Learned estimates of DFT results for materials that may not exist:

Cu8GeS6 (Pmn21), at 300 K
functional: ML-r2SCAN
lattice thermal conductivity κ$_l$ in the absence of isotopic disorder: 0.61 W/(m K)

Zn2Ge2SbP3 (C2)
functional: ML-r2SCAN
isotropic average of the lattice thermal conductivity tensor at room temperature without isotopic disorder (phonon Boltzmann equation, r2SCAN meta-GGA): 22.0 W/(m K)

Ba3GeO (Pnma)
functional: ML-r2SCAN
isotropic average of the lattice thermal conductivity tensor at room temperature without isotopic disorder (phonon Boltzmann equation, r2SCAN meta-GGA): 1.10 W/(m K)

orthorhombic BeSnAs$_2$ (beryllium tin arsenide) (#62), temperature: 300
functional: ML-r2SCAN
isotropic average of the lattice thermal conductivity tensor at room temperature without isotopic disorder (phonon Boltzmann equation, r2SCAN meta-GGA): 17.6 W/(m K)

triclinic Al$_3$Bi$_4$NO$_{13}$ (#2)
functional: ML-r2SCAN
isotropic average of the lattice thermal conductivity tensor at room temperature without isotopic disorder (phonon Boltzmann equation, r2SCAN meta-GGA): 1.65 W/(m K)

triclinic MnTi$_5$(PO$_4$)$_6$ (#1), temp. 300 K
functional: ML-r²SCAN+U
lattice thermal conductivity κ$_l$ in the absence of isotopic disorder: 2.88 W/(m K)

Sn3Ge4Si (P-43m), temperature: 300
functional: ML-r²SCAN+rVV10
isotropic average of the lattice thermal conductivity tensor at room temperature without isotopic disorder (phonon Boltzmann equation, r2SCAN meta-GGA): 32 W/(m K)

Ag2InAlSe4 (I-42m), temperature: 300
functional: ML-r2SCAN
isotropic average of the lattice thermal conductivity tensor at room temperature without isotopic disorder (phonon Boltzmann equation, r2SCAN meta-GGA): 0.79 W/(m K)

orthorhombic Ni$_3$PtF$_8$ (nickel platinum fluoride) (#21), temp. 300 K
functional: ML-r²SCAN+U
lattice thermal conductivity κ$_l$ in the absence of isotopic disorder: 4.6 W/(m K)

orthorhombic cadmium thioindate (CdIn$_2$S$_4$) (#26), temp. 300 K
functional: ML-r²SCAN+rVV10
lattice thermal conductivity κ$_l$ in the absence of isotopic disorder: 4.2 W/(m K)

monoclinic Lu$_2$Nb$_2$Cu$_2$Se$_5$S$_4$ (#12), temperature: 300
functional: ML-r²SCAN+rVV10
isotropic average of the lattice thermal conductivity tensor at room temperature without isotopic disorder (phonon Boltzmann equation, r2SCAN meta-GGA): 4.0 W/(m K)

tetragonal Sr$_{14}$Ca$_2$BeCd$_7$Se$_{24}$ (#82), temp. 300 K
functional: ML-r²SCAN+rVV10
lattice thermal conductivity κ$_l$ in the absence of isotopic disorder: 0.99 W/(m K)

tetragonal ScYO$_2$Te (#107), temp. 300 K
functional: ML-r2SCAN
lattice thermal conductivity κ$_l$ in the absence of isotopic disorder: 5.2 W/(m K)

orthorhombic Cs$_6$Rb$_2$BrCl$_3$O$_2$ (#71), temp. 300 K
functional: ML-r2SCAN
lattice thermal conductivity κ$_l$ in the absence of isotopic disorder: 0.43 W/(m K)

tetragonal tin ditelluride (SnTe$_2$) (#122), temp. 300 K
functional: ML-r²SCAN+rVV10
lattice thermal conductivity κ$_l$ in the absence of isotopic disorder: 0.90 W/(m K)

monoclinic Ca$_3$Fe$_{13}$RuO$_{21}$ (calcium iron ruthenium oxide) (#8), temp. 300 K
functional: ML-r2SCAN
lattice thermal conductivity κ$_l$ in the absence of isotopic disorder: 4.4 W/(m K)

orthorhombic CsLiCdP$_2$O$_7$ (#26)
functional: ML-r2SCAN
isotropic average of the lattice thermal conductivity tensor at room temperature without isotopic disorder (phonon Boltzmann equation, r2SCAN meta-GGA): 1.01 W/(m K)

monoclinic MgBeO(PO$_4$) (#9), temp. 300 K
functional: ML-r²SCAN+U
lattice thermal conductivity κ$_l$ in the absence of isotopic disorder: 5.6 W/(m K)

monoclinic Ra$_7$Sr$_8$Ca$_{12}$Sb$_7$P$_{11}$ (#7), temp. 300 K
functional: ML-r²SCAN+rVV10
lattice thermal conductivity κ$_l$ in the absence of isotopic disorder: 0.93 W/(m K)

orthorhombic CsHoCdSe$_3$ (cesium holmium cadmium selenide) (#63), temp. 300 K
functional: ML-r²SCAN+rVV10
lattice thermal conductivity κ$_l$ in the absence of isotopic disorder: 1.33 W/(m K)

cubic ordered Mg$_{0.75}$Cd$_{0.25}$Se (#215), temp. 300 K
functional: ML-r²SCAN+rVV10
lattice thermal conductivity κ$_l$ in the absence of isotopic disorder: 9.4 W/(m K)

Ca2AsInO6 (P3m1), at 300 K
functional: ML-r2SCAN
lattice thermal conductivity κ$_l$ in the absence of isotopic disorder: 5.2 W/(m K)

rhombohedral Na$_2$AlIO$_6$ (#146), temp. 300 K
functional: ML-r²SCAN+rVV10
lattice thermal conductivity κ$_l$ in the absence of isotopic disorder: 7.3 W/(m K)

orthorhombic Gd$_3$NbInAg$_2$O$_9$ (#29), temp. 300 K
functional: ML-r2SCAN
lattice thermal conductivity κ$_l$ in the absence of isotopic disorder: 2.14 W/(m K)